Estimates, from a fitted model

For each compound: ML-estimated Debye temperature [K]; ML-estimated bulk modulus B [GPa]; ML-estimated highest zone-center phonon frequency [cm⁻¹]; ML-estimated thermal conductivity k [W/(m K)]
Re0.87Mo0.13 = 377 350 176 30.4
Os0.9Co0.1 = 458 390 232 63
Fe2SnPd = 275 140 217 23.1
Ca3Ta2ZnO9 = 430 150 834 1.98
Bi1.25As0.75 = 154 40 149 6.5
YbMn = 199 40 172 5.6
CaHg2Sb2 (#164) = 158 45 156 1.13
Mn2.15Ni2B2Ir3 (#127) = 337 230 547 11.8